Machine-learning estimates (not simulated directly).

- As2N2Se3 (P-1): ML-r2SCAN with spin–orbit coupling Eg (r2SCAN+SOC) 1.1 eV
- BaPbSc4O8 (Imm2): ML-r2SCAN with spin–orbit coupling Eg (r2SCAN+SOC) 3.3 eV
- Ca3La6Se2O15F2 (Cm): ML-r2SCAN with spin–orbit coupling Eg (r2SCAN+SOC) 3.9 eV
- O28H46Na2N4 (P-1): ML-r2SCAN with spin–orbit coupling Eg (r2SCAN+SOC) 4.3 eV
- CsV3O6(TiO3)2 (P63): ML-r2SCAN with spin–orbit coupling Eg (r2SCAN+SOC) 2.8 eV
- AcScNb2O8 (C2): ML-r2SCAN with spin–orbit coupling Eg (r2SCAN+SOC) 4.1 eV
- C6H14BrNO (P21): ML-r2SCAN with spin–orbit coupling Eg (r2SCAN+SOC) 5.4 eV
- FrNa2SbS4 (I-42m): ML-r2SCAN with spin–orbit coupling Eg (r2SCAN+SOC) 2.7 eV
- rubidium silver chloride (Rb3AgCl4) (Cmmm): ML-r2SCAN with spin–orbit coupling Eg (r2SCAN+SOC) 3.5 eV
- BaCaGaSbO6 (R3): ML-r2SCAN with spin–orbit coupling Eg (r2SCAN+SOC) 2.3 eV
- ordered Ca0.25Sr0.75TiO3 (P4/mmm): ML-r2SCAN with spin–orbit coupling Eg (r2SCAN+SOC) 2.2 eV
- Li2FCl (P3m1): ML-r2SCAN with spin–orbit coupling Eg (r2SCAN+SOC) 7.1 eV
- ordered Sr0.5Ca0.5HfB2O6 (R-3): ML-r2SCAN with spin–orbit coupling Eg (r2SCAN+SOC) 5.7 eV
- K3Sb2Br9 (P21/c): ML-r2SCAN with spin–orbit coupling Eg (r2SCAN+SOC) 2.3 eV
- In2Te2O (C2/m): ML-r2SCAN with spin–orbit coupling Eg (r2SCAN+SOC) 1.0 eV
- C4H9Br2TaS2Ge2 (P-1): ML-r2SCAN with spin–orbit coupling Eg (r2SCAN+SOC) 2.0 eV
- Sr2Ag2Ge2S5 (C2/m): ML-r2SCAN with spin–orbit coupling Eg (r2SCAN+SOC) 1.5 eV
- Ca2SrH6 (R-3c): ML-r2SCAN with spin–orbit coupling Eg (r2SCAN+SOC) 2.5 eV
- gadolinium lutetium gallium oxide (Gd8Lu7GaO24) (P-1): ML-r2SCAN with spin–orbit coupling Eg (r2SCAN+SOC) 4.2 eV
- NaBa4Sb3S12 (Im-3m): ML-r2SCAN with spin–orbit coupling Eg (r2SCAN+SOC) 0.5 eV
- lithium thallium sulfide (LiTlS) (R-3m): ML-r2SCAN with spin–orbit coupling Eg (r2SCAN+SOC) 1.3 eV
- calcium gallium nitride (Ca3Ga2N4) (I41/acd): ML-r2SCAN with spin–orbit coupling Eg (r2SCAN+SOC) 2.2 eV
- C30H30Cr6O4 (P-1): ML-r2SCAN with spin–orbit coupling Eg (r2SCAN+SOC) 1.6 eV
- Sn2NiO4 (Imma): ML-r2SCAN with spin–orbit coupling Eg (r2SCAN+SOC) 0.4 eV
- C15H11NO2 (P-1): ML-r2SCAN with spin–orbit coupling Eg (r2SCAN+SOC) 2.4 eV
- ordered In0.875Al0.125As (P21212): ML-r2SCAN with spin–orbit coupling Eg (r2SCAN+SOC) 0.3 eV
- cesium thallium vanadium oxide (CsTl2VO4) (I-42m): ML-r2SCAN with spin–orbit coupling Eg (r2SCAN+SOC) 2.9 eV
- sodium tin fluoride (NaSnF5) (Imma): ML-r2SCAN with spin–orbit coupling Eg (r2SCAN+SOC) 5.6 eV
- barium palladium fluoride (BaPdF6) (R-3): ML-r2SCAN with spin–orbit coupling Eg (r2SCAN+SOC) 2.7 eV
- Y3NbO7 (P-1): ML-r2SCAN with spin–orbit coupling Eg (r2SCAN+SOC) 3.4 eV
- lithium telluride (Li2Te) (P63/mmc): ML-r2SCAN with spin–orbit coupling Eg (r2SCAN+SOC) 2.3 eV
- sodium gallium arsenide (Na6GaAs3) (P-1): ML-r2SCAN with spin–orbit coupling Eg (r2SCAN+SOC) 1.1 eV